- ScZrMnCo$_{3}$ (R3m): ML-r2SCAN meta-GGA incompressibility 133 GPa
- CaY3Te4 (Pca21): ML-HSE06 hybrid DFT predicted band-gap energy 0.0 eV
- Ti$_{4}$RhB$_{3}$ (P6$_{3}$/mmc): ML-r2SCAN meta-GGA plasma energy ħω_p 3.1 eV
- (01-12) Ti$_{2}$Sn surface (P-3m1): ML-r2SCAN meta-GGA surface energy per unit area 1.5 J m-2